ML-r2SCAN+U gives Rb2V3O8 (space group C2, #5) (remark: without LO-TO splitting) a highest zone-center phonon of 974 cm-1.
ML-r2SCAN+rVV10 gives RhW7Se16 (space group Amm2, #38) a bulk modulus of 51 GPa.
ML-r2SCAN+rVV10 predicts that Gd4Y2Zn2Pb4Se15 (space group P-4m2, #115) has a shear modulus of 30 GPa.
ML-r2SCAN predicts that a (113)-oriented surface of CaZr8ScCr10 (space group C2/m, #12) has a work function of 3.6 eV.
ML-r2SCAN+rVV10 with HSE06 band edges gives a gallium selenide (0001) [P63/mmc]/bismuth oxyselenide (103) junction a valence offset (film less substrate) of 0.0 eV.
ML-r2SCAN gives crystalline MoIrN2 on a-ZrO2 (remark: a learned potential made the glass; this method failed a lab check) an effective work function of 4.2 eV.
an ML model of the study of a defect (r2SCAN, against HSE06's band edges) gives a Cu interstitial in BP (space group R3m, #160) (remark: further charges may be stable) a defect's formation energy in mid-gap, under the growth that favours it of 3.9 eV.
ML-r2SCAN+rVV10 and HSE06 predicts that K6CoS4 (space group Pnc2) has a static dielectric constant of 7.
ML-r2SCAN with HSE06 band edges predicts that TiOs/boron phosphide (001) (remark: this method failed a lab check) has an electron barrier of 0.9 eV.
ML-r2SCAN gives Sr2BaWO6 (space group P21/c, #14) an electron effective mass of 1.1 m_e.
ML-HSE06 gives a (11-20)-oriented surface of BrTcF6 (space group R-3, #148) (from the bulk band edges) an ionization potential of 9.5 eV.
ML-r2SCAN predicts that Sc2FeB2MoRu5 (space group P4/mbm, #127) has a shear modulus of 122 GPa.